Estimated by a model fitted to DFT

According to ML-predicted r2SCAN+rVV10, trigonal Sb2Te(0001) with a tetragonal CoPt(100) overlayer has a work of separation W_sep of 2.26 J/m².
According to ML-predicted r2SCAN+rVV10, hexagonal Na3As(10-10) with a hexagonal NbGe2(0001) overlayer (remark: this method failed a lab check: work of separation) has a work of separation W_sep of 1.01 J/m².